Within ML-DFT-r2SCAN, cubic FePt3 (Pm-3m, cubic) is found to have an average linear thermal expansion coefficient at 300 K of 9.9 ppm/°C.

Within ML-r2SCAN+rVV10 with HSE06 band edges, Fd-3m Ca2Ta2O7(110) on I-42d AgInSe2(101) is found to have a valence-band edge of Ca2Ta2O7 above that of AgInSe2 of -1.01 eV.

Within ML-r2SCAN+rVV10, rhombohedral Fr2SnH21S22Cl7 (R3, rhombohedral) is found to have a conduction-band effective mass of 1.53 m₀.

Within ML-DFT-r2SCAN, monoclinic Ca8InGa2 (C2/m, monoclinic) is found to have a plasma frequency ωp of 1.65 eV.